Surrogate-model predictions

{"formula": "HfO2", "sg": "Pca21", "case": "B_Hf substitutional defect with Ca occupying one Hf site as its nearest neighbour", "xc": "ML-predicted HSE06", "remark": "shallow levels aren't counted", "-4/-5 level below the conduction band minimum [eV]": 0.28}
{"formula": "4H-SiC", "case": "Cl_C-Cl_C pair", "xc": "ML-HSE06", "remark": "shallow levels aren't counted", "transition level below conduction band (+2/+1) [eV]": 0.9}
{"formula": "monoclinic Ga2O3", "case": "Mo-on-Ga substitution with one Al atom in place of a host Ga atom as its nearest neighbour", "xc": "estimated HSE06", "remark": "shallow levels aren't counted", "+3/+2 level below the conduction band minimum [eV]": 2.86}